Learned estimates of DFT results

## Cr2CoSi in Pmmm
ML-r²SCAN results
bulk modulus: 157 GPa